Every entry in this file is a machine-learned estimate of what the listed functional would return, not a calculated or measured result. Some random noise has been added.

With exchange and correlation described by estimated HSE06, the pair binding energy (neutral charge states, negative if unbound) for F substituting for Ge as a nearest neighbour of As substituting for Ge in SiGe (F-43m) is 1.0 eV.
Estimated relaxed film-substrate work of separation for the interface between Cu(111) and MoSi-ended A15-type Mo3Si(001) containing a sheet density of 7.4e14 B atoms per cm² (remark: this method has passed no lab check, and failed one on pairs that react) (estimated r2SCAN+rVV10): 3.7 J/m².
What does estimated r2SCAN give for the segregation energy of interstitial Cl placed at the amorphous Zr0.7La0.3O1.85-on-Si(001) interface (remark: an idealized interface; a learned potential made the glass)? -3.93 eV.
For the defect in Si (Fd-3m) made by adding interstitial Sc to a vacant site bordered by two Ga in substitutional positions, we find the estimated HSE06 interstitial binding energy (relative to the existing neutral cluster and a distant neutral interstitial, positive if bound) to be 2.5 eV.
What does estimated r2SCAN+rVV10 give for the work of separation of a layer of Mo(110) on a substrate of rock salt-type NbC(001) with an amount of B equivalent to 0.43 ML sandwiched between them (remark: this method has passed no lab check, and failed one on pairs that react)? about 3.7 J/m².
With estimated HSE06, the pair binding energy for Ta occupying one Si site as a nearest neighbour of an extra Ti atom between lattice sites in orthorhombic Si2N2O (remark: all defects neutral) is about 1.16 eV.
The estimated r2SCAN work of adhesion (energy per area to part the interface into relaxed surfaces, leaving the impurity where the energy is lower) for Rh(111) bonded to HfO2(001) (tetragonal zirconia structure) with 11.8 F atoms per square nanometre in between (remark: not checked against measurements) is 0.5 J/m2.
System: Cu2O with Ni on the Cu sublattice sitting right next to the C_Cu substitutional defect; functional: estimated HSE06; binding energy (neutral pair relative to its separate neutral parts, positive if bound): about 0.96 eV.
Checked the estimated HSE06 binding energy (cost of moving the two defects far apart, all species neutral) for one Ru atom in an interstitial position next to the Al_Zr substitutional defect in ZrSiO4 and got 5.7 eV.
Within estimated HSE06, the neutral binding energy (referenced to the two isolated neutral defects, positive if pairing is favoured) for the Ta_i defect with substitutional C on the Si site as its nearest neighbour in SiGe, ordered as zinc blende (the real alloy is random) comes to about 0.61 eV.
The minimum segregation energy (interface minus semiconductor interior, at the most favourable site) obtained with estimated r2SCAN for C occupying one Ge site where ErSi meets Ge(001) (remark: an idealized interface) is -0.72 eV.
